Surrogate-model predictions

With ML-estimated r²SCAN+rVV10, we obtain for barium(110) in contact with zinc fluoride (110) (remark: this method failed a lab check: a work of adhesion's change between two substrates) an ideal work of separation of 2.3 J m-2. With ML-estimated r²SCAN+rVV10, we obtain for a trigonal Sb2Te(0001)/bcc tungsten(110) stack an ideal work of separation of 2.04 J m-2. Calculations on Fm-3m HgF2(110) on Pnma LaFeO3(100) with ML-estimated r²SCAN+rVV10 yield an ideal work of separation of 2.03 J m-2. Calculations on P42/mnm RuO2(100) on P4/nmm ZrSiS(001) with ML-estimated r²SCAN+rVV10 yield an ideal work of separation of 1.14 J m-2.